Compound; Symmetry; Method; Ionic permittivity
SrZn2F6; C2/m, no. 12; ML-DFT (r2SCAN); 5.1
RaGdF5; C2/c, no. 15; ML-PBEsol+U; 8.6